These calculated values have been blurred a little, so none is exact

Calculations on a complex of a boron atom occupying a gallium site and a C_N substitution in wurtzite GaN with approximate HSE06 (remark: B_Ga–C_N(+3) has rearranged away from the named sites) yield a +3/0 charge-state transition energy above the VBM of 0.64 eV.

With approximate HSE06, we obtain for one C atom in place of a host O atom next to the Ga_i defect in β-Ga2O3 a +3/+1 ionization level above the VBM of 2.29 eV.

Calculations on substitutional Fe on the Al sublattice in alpha-Al2O3 with approximate HSE06 yield a transition level above valence band (0/-1) of 4.46 eV.

Calculations on O vacancy in monoclinic ZrO2 (space group P21/c) with approximate HSE06 yield a transition level above valence band (0/-1) of 5.09 eV.

With approximate HSE06, we obtain for the N-on-O substitution with La at a site normally held by Zr as its nearest neighbour in Hf0.5Zr0.5O2 in hafnia's polar orthorhombic form, with Hf and Zr in alternate (001) planes (remark: the host may rearrange around La_Zr–N_O(+6); La_Zr–N_O(+6) may not be converged; La_Zr–N_O(+4) has rearranged away from the named sites; La_Zr–N_O(+4) may not be converged) a transition level above valence band (+6/+4) of 0.72 eV.

Calculations on Au substituting for Si as a nearest neighbour of Ga at a site normally held by Si in diamond cubic Si with approximate HSE06 yield a transition level above valence band (-1/-2) of 1.28 eV.

With approximate HSE06, we obtain for the first-neighbour pair formed by one Mg atom in place of a host Hf atom and Si on the Hf sublattice in ferroelectric orthorhombic HfO2 (remark: some electrons of Mg_Hf–Si_Hf(-4) may be the host's own; Mg_Hf–Si_Hf(-4) may not be converged) a -3/-4 level relative to the VBM of 5.74 eV.

Calculations on the O_C-F_i complex in 4H-SiC (space group P63mc) with approximate HSE06 (remark: at or just beyond a band edge in HSE06) yield a transition level above valence band (0/-1) of 3 eV.

With approximate HSE06, we obtain for a vacancy on the N site beside a C atom occupying a N site in β-Si3N4 a transition level for +2/0 relative to the VBM of 0.61 eV.

With approximate HSE06, we obtain for the Mg_C-H_i pair in diamond (remark: at or just beyond a band edge in HSE06) a thermodynamic charge transition level (+2/+1) from the valence band of 0.22 eV.

Calculations on the S_P substitutional defect with a vacancy on the P sublattice as its nearest neighbour in cubic InP (space group F-43m) with approximate HSE06 (remark: at or just beyond a band edge in HSE06) yield a ε(+4/+2) − E_V of -0.24 eV.

With approximate HSE06, we obtain for a nearest-neighbor pair of Ga replacing a Si atom and C on the O site in α-quartz SiO2 (remark: C_O–Ga_Si(+3) can rearrange into a lower defect; C_O–Ga_Si(+3) may not be converged; C_O–Ga_Si(+1) has rearranged away from the named sites; C_O–Ga_Si can rearrange into a lower defect; the host may rearrange around C_O–Ga_Si(+3)) a +3/+1 charge-state transition energy above the VBM of 1.45 eV.